The following values are all machine-learning estimates of the named functional's results, rather than calculations or measurements. Some random noise has been added.

For the bismuth-on-Si substitution placed at the Pt3Pb-on-Si(001) interface (remark: an idealized interface), ML-predicted r2SCAN gives the best-site segregation energy (interface minus semiconductor interior) as -0.5 eV.
Density functional theory with ML-predicted HSE06 puts the binding energy (energy released on pairing) for neutral defects for a pair made of a Ta dopant on a Ge site and S in an interstitial position in zinc-blende Si₀.₅Ge₀.₅ (F-43m, cubic, an ordered alloy) at about 1.6 eV.
Going by ML-predicted HSE06, the interstitial detachment energy (cost of moving the added interstitial far from the cluster, all species neutral) for interstitial tantalum trapped by a dopant-vacancy complex of composition SnV in diamond cubic Si (Fd3̄m) should be 2.60 eV.
When the (Fᵢ–Si_{P}) defect complex in 3C-GaP is treated with ML-predicted HSE06, the pair binding energy (neutral pair from neutral constituents, energy released on pairing) is about 1.2 eV.
For reference, the ML-predicted r2SCAN relaxed work of separation (impurity left on the energetically preferred surface) for Pd2Si(11-21) coated with Au(001), with zirconium at a dose of 2.8e14 cm^-2 at the boundary (remark: not checked against measurements) is about 1.8 J m⁻².
Result for a chlorine–strontium defect pair (Cl_P–Sr_Ga) in gallium phosphide, ML-predicted HSE06 level, binding energy E_b (> 0 is attractive) for neutral defects: about 2.82 eV.
For silicon on a host lattice site at the interface between Ti5Si3 (Mn5Si3 type) and Ge(110) (remark: an idealized interface), we find the ML-predicted r2SCAN segregation energy (minimum dopant energy over interface sites minus its energy within the semiconductor) to be 0.28 eV.
In ML-predicted r2SCAN+rVV10, the work of separation after relaxation associated with the In(101)-on-baddeleyite-structured ZrO2(111) interface carrying fluorine at 2.7 atoms per nm² (remark: this method failed a lab check: a work of adhesion's change between two substrates) is 1.1 J m⁻².
The short answer is that the ML-predicted r2SCAN+rVV10 relaxed adhesion energy (work per area to split the interface, minimized over which surface keeps the impurity) for the interface between In(101) and ZrC(001) containing chlorine at a coverage of 1.08 ML (remark: this method has passed no lab check, and failed one on pairs that react) is 0.8 J m⁻².
With the ML-predicted HSE06 functional, the complex binding energy (neutral pair from neutral constituents, energy cost of separating the pair) for a Ba–Au defect pair (Ba_Ge–Au_i) in α-Ge works out to 2.14 eV.
